Surrogate-model predictions

Task: estimate the estimated r2SCAN+rVV10 result for the MgMoN2(10-12) (P63/mmc)/NiO(100) (Fm-3m) interface.
Answer: W_sep 1.34 J/m²

Q: What does estimated r2SCAN+rVV10 give for the TiB2(10-11) (P6/mmm)/TaSe3(001) (P21/m) interface?
A: The W_sep is 1.42 J/m².

Q: What does estimated r2SCAN+rVV10 give for the Ti(10-11) (P63/mmc)/Ir3Si4(100) (Pnma) interface?
A: The W_sep is 4.53 J/m².

Q: What does estimated r2SCAN+rVV10 give for Ir(001) in contact with B-terminated HfB2(0001) (aluminium diboride structure) (remark: this method has passed no lab check, and failed one on pairs that react)?
A: The W_sep is 5.4 J/m².

Task: estimate the estimated r2SCAN+rVV10 result for the Cu(110) (Fm-3m)/SrP(10-10) (P-62m) interface (remark: this method failed a lab check: work of separation).
Answer: W_sep 1.85 J/m²

Q: What does estimated r2SCAN+rVV10 give for the Ti3Al(0001) (P63/mmc)/Pm(0001) (P63/mmc) interface?
A: The W_sep is 2.82 J/m².

Q: What does estimated r2SCAN+rVV10 give for the Zr3AlN(021) (Cmcm)/PrCd(100) (Pm-3m) interface?
A: The W_sep is 2.48 J/m².

Q: What does estimated r2SCAN+rVV10 give for the Y3Ge5(010) (Fdd2)/TaB(111) (Cmcm) interface?
A: The W_sep is 2.68 J/m².